{"compound": "triclinic ScMo3Si7", "space_group": "P-1", "method": "ML-DFT-r2SCAN", "unscreened Drude plasma frequency ħω_p [eV]": 2.20}